formula, space group, method, predicted bandgap energy [eV]
ZrRu2O5, Pmn21, ML-r2SCAN, 0.00
Zn4MoWO10, Cmc21, ML-r2SCAN, 2.67
Nb3Hg8In, P42/nmc, ML-r2SCAN, 0.00
LaYRuSe, F-43m, ML-r2SCAN, 0.00
C4H7CdN3O6S, P-1, ML-r2SCAN+rVV10, 3.97
V2Ir, Pnma, ML-optB86b-vdW, 0.00
Na3BeH6, Fm-3m, ML-r2SCAN, 0.00
Ca2HgGe, Pna21, ML-r2SCAN, 0.11
BaLaPd4Ge2Zr2, P4/mmm, ML-r2SCAN, 0.00
Tl6Fe3Cl14, Ibam, ML-r2SCAN+U+rVV10, 1.39
La13BSCl20, P-1, ML-r2SCAN+rVV10, 0.00
MgGaS4, Imm2, ML-r2SCAN+rVV10, 1.45